Compound  Space group  Case  Theory  Remark  Result
BaMgGe2O6  R-3c, rhombohedral  F substituting for O  ML-r2SCAN with HSE06 band edges  further charges may be stable  donor level (+1/0) above Ev 3.97 eV
PtZnPd2  Fm-3m, cubic  -  ML-r²SCAN  -  formation energy -0.34 eV per atom